Estimates for ideal, clean interfaces

Nb3Sn(100) [Pm-3n] covered by Ni3Sn4(001) [C2/m] | ML-r²SCAN+rVV10 | work of separation (WoS) 2.93 J/m²
Pm-3m SrTiO3(100) on I4/mmm K2MgH4(001) | ML-r²SCAN+rVV10 | work of separation (WoS) 1.73 J/m²
Ni(111) on SnO(001) (litharge structure) | ML-r²SCAN+rVV10 (remark: this method failed a lab check: a work of adhesion's change between two substrates) | interfacial cleavage energy 1.97 J/m²
In4Te3(010) [Pnnm] covered by Nb(110) [Im-3m] | ML-r²SCAN+rVV10 (remark: this method failed a lab check: work of separation) | work of separation (WoS) 1.18 J/m²
PdS2(001) [Pbca] covered by Sc2Se3(001) [Fddd] | ML-r²SCAN+rVV10 | work of separation (WoS) 0.41 J/m²
InSiTe3(0001) [P-31m] covered by BeSe(111)A [F-43m] | ML-r²SCAN+rVV10 | work of separation (WoS) 0.37 J/m²
P4/mmm FeNi(101) on I4/mcm CuAl2(110) | ML-r²SCAN+rVV10 | work of separation (WoS) 3.8 J/m²
ZrO2(111) [Fm-3m] covered by LaSe(100) [Fm-3m] | ML-r²SCAN+rVV10 (remark: this method failed a lab check: work of separation) | work of separation (WoS) 1.01 J/m²
P63/mmc Tb(0001) on Pm-3m Ba3SnO(110) | ML-r²SCAN+rVV10 | work of separation (WoS) 1.02 J/m²
W(100) [Im-3m] covered by Pd3Sn(100) [Pm-3m] | ML-r²SCAN+rVV10 | work of separation (WoS) 4.67 J/m²
P-6m2 TaN(10-10) on F-43m CdSe(100) | ML-r²SCAN+rVV10 (remark: this method failed a lab check: work of separation) | work of separation (WoS) 0.44 J/m²
ZnWO4(010) [P2/c] covered by Cs2P3(001) [Fmmm] | ML-r²SCAN+rVV10 | work of separation (WoS) 0.32 J/m²
Pd3S(111) [Cmcm] covered by WSi2(001) [I4/mmm] | ML-r²SCAN+rVV10 | work of separation (WoS) 3.99 J/m²
ZrO2(111) [Fm-3m] covered by LaP(100) [Fm-3m] | ML-r²SCAN+rVV10 | work of separation (WoS) 0.73 J/m²
NaN3(01-12) [R-3m] covered by Ni2Si(100) [Pnma] | ML-r²SCAN+rVV10 (remark: this method failed a lab check: work of separation) | work of separation (WoS) 1.05 J/m²
Y5Ge3(10-10) [P63/mcm] covered by Pd(100) [Fm-3m] | ML-r²SCAN+rVV10 | work of separation (WoS) 4.19 J/m²
OsP2(010) [Pnnm] covered by CuS(0001) [P63/mmc] | ML-r²SCAN+rVV10 (remark: this method failed a lab check: work of separation) | work of separation (WoS) 1.26 J/m²
BaS(100) [Fm-3m] covered by MgB4(101) [Pnma] | ML-r²SCAN+rVV10 | work of separation (WoS) 1.33 J/m²
Cmcm YSi(001) on P4/nmm PbClF(001) | ML-r²SCAN+rVV10 (remark: this method failed a lab check: work of separation) | work of separation (WoS) 0.91 J/m²
Ba(110) in contact with Si-terminated X1 oxyorthosilicate-structured La2SiO5(010) | ML-r²SCAN+rVV10 (remark: this method failed a lab check: a work of adhesion's change between two substrates) | interfacial cleavage energy 0.88 J/m²
Th(110) [Fm-3m] covered by Ta5Si3(101) [I4/mcm] | ML-r²SCAN+rVV10 | work of separation (WoS) 3.44 J/m²
Sc2Te3(001) [Fddd] covered by Na2HgO2(110) [I4/mmm] | ML-r²SCAN+rVV10 | work of separation (WoS) 0.8 J/m²
LiI(110) [Fm-3m] covered by NbB2(10-11) [P6/mmm] | ML-r²SCAN+rVV10 (remark: this method failed a lab check: work of separation) | work of separation (WoS) 0.61 J/m²
ZrMo2(111) [Fd-3m] covered by TaIr3(111) [Pm-3m] | ML-r²SCAN+rVV10 | work of separation (WoS) 5.9 J/m²
Ag3Sn(001) [Pmmn] covered by CuSe2(001) [Pnnm] | ML-r²SCAN+rVV10 | work of separation (WoS) 1.18 J/m²
PdGe(111) [Pnma] covered by PtGe2(010) [Pnnm] | ML-r²SCAN+rVV10 | work of separation (WoS) 2.06 J/m²
K3Sb(10-10) [P63/mmc] covered by CaIn2P2(0001) [P63/mmc] | ML-r²SCAN+rVV10 | work of separation (WoS) 0.84 J/m²
TaB2(10-12) [P6/mmm] covered by Fe2B(211) [I4/mcm] | ML-r²SCAN+rVV10 | work of separation (WoS) 3.94 J/m²
La2O3(01-11) [P-3m1] covered by ZrTe5(010) [Cmcm] | ML-r²SCAN+rVV10 (remark: this method failed a lab check: work of separation) | work of separation (WoS) 0.4 J/m²
F-43m ZnS(100) on I-4 ZnGa2Se4(100) | ML-r²SCAN+rVV10 | work of separation (WoS) 1.04 J/m²
ScPt3(100) [Pm-3m] covered by Zr3O(10-11) [R-3c] | ML-r²SCAN+rVV10 | work of separation (WoS) 4.75 J/m²
CuAu(101) in contact with Al-terminated 211 MAX-structured V2AlC(0001) | ML-r²SCAN+rVV10 (remark: this method has passed no lab check, and failed one on pairs that react) | interfacial cleavage energy 3.22 J/m²